Estimates, from a fitted model

ML-estimated band gap [electron-volts]:
Er0.3In1.7S3 (I41/amd) | 1.87
Cl3 H2 Pr1 S1 | 5.08
HoFe₀.₆₉Cr₀.₃₁O₃ (#62) | 1.92
Rb₀.₁K₄.₉InMo₄O₁₆ | 3.80
Ba₀.₉₉Sr₀.₀₁PbO₃ | 1.49
Cs₀.₉₉K₀.₀₁ScS₂ | 3.16
SnHf0.24Ti0.76Se3 | 0.68
Al2 Ca1 Cu2 O6 | 2.52
Au1 Cl4 Zn1 | 2.23
Ga₂Ru₀.₇Al₀.₃ | 0.53
Bi4 O11 P2 | 3.33
Mg₀.₁Zn₀.₉SnAs₂ | 0.75
Pb0.5831Sn0.0059Cd0.292Sr0.119F2 | 5.35
YbBr₂.₅₅F₀.₄₅ | 3.42
Bi₀.₉₂Gd₀.₀₈AsO₄ | 3.66
Ce3 Cl1 Cs2 O8 | 3.05
Ca₂Nb₂O₆.₆S₀.₄ | 2.95
Tb0.85Er0.15HSe (P-6m2) | 2.02
C3 Co3 F2 O9 Rb2 (#194) | 3.90
Li1 Nd1 O1 Se1 | 3.44
Ag1 Cu2 S4 Ta1 | 2.71
CdIBr | 3.78
BiFe2O4 | 1.71
Al1 Na1 O4 Zn2 | 4.27
Si₀.₆Ge₀.₄O₂ | 7.09
Ba2PrIn0.25Bi0.75Se5 | 1.76
In₁.₅Cu₀.₅Se₂.₆ | 1.05
Cd₀.₉₄Co₀.₀₆Si₂ (#14) | 0.91
Cu₂GeSe₂.₁S₀.₉ | 1.13
Rb2ZrBr6 | 3.41
Be1 Li2 Se4 Si1 | 3.48
N2 Pt1 Zn1 | 1.10